These calculated values have been blurred a little, so none is exact

According to approximate r2SCAN, Pt on the Ag site paired with a Ag vacancy in Ag (fcc) has a migration energy (in all three dimensions) of 1.65 eV.
At the approximate HSE06 level, the H_i defect directly beside H at an interstitial site in quartz-type GeO2 shows a +2/0 ionization level above the VBM of 3.75 eV.